# Neural-network predictions for possibly hypothetical materials

According to ML-r2SCAN with hybrid band edges, a-B0.7Si0.3O0.37P0.86/GaN (remark: a learned potential made the glass; this method failed a lab check) has a conduction band offset (insulator minus the semiconductor) of 1.54 eV.

According to ML-r2SCAN with hybrid band edges, amorphous Nb0.6Hf0.4O2.3 on monolayer MoS2 (remark: a learned potential made the glass; this method failed a lab check) has a conduction band offset (insulator minus the semiconductor) of 0.84 eV.

At the ML-r2SCAN with hybrid band edges level, a-Ga2O5/1L-WS2 (remark: a learned potential made the glass; this method failed a lab check) shows a conduction band offset (insulator minus the semiconductor) of -0.24 eV.

At the ML-r2SCAN with hybrid band edges level, a-Si0.6Zr0.4O1.71N0.19/4H-SiC (remark: a learned potential made the glass; this method failed a lab check) shows a conduction band offset (insulator minus the semiconductor) of 1.47 eV.

According to ML-r2SCAN with hybrid band edges, a-Ge3N4/4H-SiC (remark: a learned potential made the glass; this method failed a lab check) has a conduction band offset (insulator minus the semiconductor) of -0.35 eV.

At the ML-r2SCAN with hybrid band edges level, amorphous Al0.8La0.2O1.5 on monolayer MoSe2 (remark: a learned potential made the glass; this method failed a lab check) shows a conduction band offset (insulator minus the semiconductor) of 2.33 eV.

At the ML-r2SCAN with hybrid band edges level, a-Mg2Ta2O7/GaN (remark: a learned potential made the glass; this method failed a lab check) shows a conduction band offset (insulator minus the semiconductor) of 1.67 eV.

At the ML-r2SCAN with hybrid band edges level, amorphous Dy0.6Pr0.4O1.5 on 4H-SiC (remark: a learned potential made the glass; this method failed a lab check; 4f levels left out) shows a conduction band offset (insulator minus the semiconductor) of -0.20 eV.

According to ML-r2SCAN with hybrid band edges, a-LaO1.71Sr0.19/GaN (remark: a learned potential made the glass; this method failed a lab check) has a conduction band offset (insulator minus the semiconductor) of 1.63 eV.

At the ML-r2SCAN with hybrid band edges level, a-Hf0.6Sm0.4O1.8/4H-SiC (remark: a learned potential made the glass; this method failed a lab check; 4f levels left out) shows a conduction band offset (insulator minus the semiconductor) of 0.50 eV.

According to ML-r2SCAN with hybrid band edges, a-ZrO2/Si3Ge (remark: a learned potential made the glass; this method failed a lab check) has a conduction band offset (insulator minus the semiconductor) of 1.32 eV.

According to ML-r2SCAN with hybrid band edges, a-Zr0.9Si0.1O2/InP (remark: a learned potential made the glass; this method failed a lab check) has a conduction band offset (insulator minus the semiconductor) of 2.24 eV.

At the ML-r2SCAN with hybrid band edges level, amorphous Nb0.8Y0.2O2.3 on 4H-SiC (remark: a learned potential made the glass; this method failed a lab check) shows a conduction band offset (insulator minus the semiconductor) of -0.22 eV.

According to ML-r2SCAN with hybrid band edges, a-Ti0.6In0.4O1.8/1L-WS2 (remark: a learned potential made the glass; this method failed a lab check) has a conduction band offset (insulator minus the semiconductor) of 0.27 eV.

At the ML-r2SCAN with hybrid band edges level, a-Al0.7La0.3O1.5/1L-WS2 (remark: a learned potential made the glass; this method failed a lab check) shows a conduction band offset (insulator minus the semiconductor) of 2.66 eV.

At the ML-r2SCAN with hybrid band edges level, a-AlBTe3/GaN (remark: a learned potential made the glass; this method failed a lab check) shows a conduction band offset (insulator minus the semiconductor) of 1.43 eV.

According to ML-r2SCAN with hybrid band edges, a-Ga0.9Ta0.1O1.6/GaSb (remark: a learned potential made the glass; this method failed a lab check) has a conduction band offset (insulator minus the semiconductor) of 0.39 eV.

At the ML-r2SCAN with hybrid band edges level, a-Ge0.5Ta0.5O1.93N0.21/GaN (remark: a learned potential made the glass; this method failed a lab check) shows a conduction band offset (insulator minus the semiconductor) of 1.31 eV.

According to ML-r2SCAN with hybrid band edges, a-Zr0.6Si0.4O2/1L-WS2 (remark: a learned potential made the glass; this method failed a lab check) has a conduction band offset (insulator minus the semiconductor) of 1.65 eV.

At the ML-r2SCAN with hybrid band edges level, a-P0.8Er0.2O2.3/1L-MoTe2 (remark: a learned potential made the glass; this method failed a lab check; 4f levels left out) shows a conduction band offset (insulator minus the semiconductor) of 2.46 eV.

According to ML-r2SCAN with hybrid band edges, a-Hf0.9Mg0.1O1.16N0.5/InP (remark: a learned potential made the glass; this method failed a lab check) has a conduction band offset (insulator minus the semiconductor) of 2.03 eV.

According to ML-r2SCAN with hybrid band edges, amorphous B0.8Sc0.2O1.5 on GaN (remark: a learned potential made the glass; this method failed a lab check) has a conduction band offset (insulator minus the semiconductor) of 3.94 eV.

According to ML-r2SCAN with hybrid band edges, a-Ge0.7Si0.3O2/4H-SiC (remark: a learned potential made the glass; this method failed a lab check) has a conduction band offset (insulator minus the semiconductor) of 0.77 eV.

According to ML-r2SCAN with hybrid band edges, a-Y2Ti2O7/GaN (remark: a learned potential made the glass; this method failed a lab check) has a conduction band offset (insulator minus the semiconductor) of 1.05 eV.